Provenance: each value below was estimated by a machine-learned model emulating the named method, and none was calculated or measured. Some random noise has been added.

For a complex of a substitutional F atom and interstitial Ta in Si, the binding energy for neutral pair from neutral constituents (> 0 is attractive) at the estimated HSE level of theory is 2.7 eV.
Q: What is the estimated HSE binding energy (positive if they attract) (between neutral defects) for Hf replacing La complexed with S replacing O in rhombohedral LaAlO3? A: 1.1 eV.
Estimated HSE | a vanadium interstitial defect paired with sulfur substituting for oxygen in wurtzite zinc monoxide (P6₃mc, #186) | binding energy (positive if they attract) (between neutral defects) | -0.5 eV
Modelling Ba(110) on Ni2Si(100) with 6.8 atoms/nm² of O between them (remark: not checked against measurements) with estimated r²SCAN, one finds that the relaxed work of adhesion is 0.3 J/m².
With estimated r2SCAN+rVV10, the work of adhesion (energy per area to part the interface into relaxed surfaces, leaving the impurity where the energy is lower) for the Ga(010)-on-W2C(111) interface carrying 1.14 ML of P (remark: this method has passed no lab check, and failed one on pairs that react) is 1.33 J/m².
The estimated r²SCAN relaxed separation work for ε-TaN-structured TaN(10-11) coated with Sn(100), with Ti at 2/3 monolayer coverage at the boundary (remark: not checked against measurements) is 2.8 J/m².
The predicted complex binding energy for neutral defects (> 0 is attractive) for the complex formed by an interstitial N atom and a Sc substitutional on W in 2H-WS₂, using estimated HSE, is about 1.13 eV.
Estimated HSE | interstitial C next to interstitial Zr in wurtzite BeO (P63mc) | Eb for neutral pair from neutral constituents (positive = bound) | 5.18 eV
At the estimated r²SCAN level, the segregation energy (final minus initial energy as the dopant leaves the semiconductor interior for the best interface site) for the a-Tm0.9Zn0.1O1.45/Ge(001) heterointerface hosting interstitial Co (remark: an idealized interface; a learned potential made the glass) is -3.3 eV.
Within the estimated r²SCAN approximation, the relaxed work of separation for the Ta(110)/N-terminated Ta2N(11-21) interface after the addition of O impurities at 3.9e14 cm⁻² (remark: not checked against measurements) takes the value 2.55 J/m².
